Co2(SO4)3 (R-3) has a room-temperature ML-estimated formation energy of -1.4 eV/atom.

the magnesium chromium rhodium oxide MgCr1.93Rh0.07O4 has a room-temperature ML-estimated elastic stiffness constant C44 of 140 gigapascals.

Ca2.99Mg0.01Fe1.95Al0.05Si3O12 has a room-temperature ML-estimated bulk modulus of 170 GPa.

SiW3 has a room-temperature ML-estimated Debye temperature of 405 K.

the silver lead selenide Ag4PbSe3 has a room-temperature ML-estimated band gap of 0.62 eV.

Cu2O7RuSe (No. 14) has a room-temperature ML-estimated highest phonon frequency ω_max of 820 cm⁻¹.

Sc0.9866Ta0.4835Bi0.0099Nb0.5Cr0.02O4 (No. 13) has a room-temperature ML-estimated bulk modulus of 200 GPa.

Ge3RhSb3 has a room-temperature ML-estimated direct gap of 0.30 eV.

Se0.94Te0.06 has a room-temperature ML-estimated formation energy of -0.02 eV/atom.

ordered Li0.5K1.5ZrO3 (No. 12) has a room-temperature ML-estimated bulk modulus of 73 GPa.

the potassium bismuth niobium oxide KBi2NbO6 has a room-temperature ML-estimated volume per atom of 15.2 Å³.

Sr0.11Pb0.89Se has a room-temperature ML-estimated band gap of 0.46 eV.